Machine-learning estimates, not calculations

formula & symmetry & system & method & result \\
\hline
Al2O3 & R-3c & Sr substituting Al and migrating via a Al vacancy in the -4 charge state, corundum & ML-estimated r2SCAN & energy barrier for diffusion (excluding formation) 2.6 eV \\
SiO2 & - & interstitial Ag atom, q = +2, α-quartz & ML-r2SCAN & migration barrier 0.16 eV \\
monoclinic ZrO2 & - & Al_Zr bound to a nearest-neighbour Zr vacancy carrying total charge -5 & surrogate r2SCAN & migration energy 2.25 eV \\
TaN & P-6m2 & Mo_N with a neighbouring V_N, WC-type & ML-r2SCAN & energy barrier for diffusion (excluding formation) 4.79 eV \\
rutile TiO2 & - & Zn on the Ti site paired with a Ti vacancy [-6] & estimated HSE06 & kinetic barrier to long-range diffusion 1.52 eV \\
CdTe & F-43m & Ge migration by the vacancy mechanism, zinc-blende, on Cd's site, paired with a vacancy of Cd, charge 0 & ML-estimated HSE06 & migration barrier 1.82 eV \\
SiC & P63mc & Cr migration by the vacancy mechanism, 4H, on C's site, paired with a vacancy of C, charge +1 & surrogate HSE06 & diffusion barrier 5.29 eV \\
GaP & F-43m & tungsten migration by the interstitial mechanism, zinc-blende, charge 0 & ML-r2SCAN & kinetic barrier to long-range diffusion 1.35 eV \\
Cu & Fm-3m & F on Cu moving with a neighbouring V_Cu, fcc & ML-estimated r2SCAN & activation energy for migration 0.7 eV \\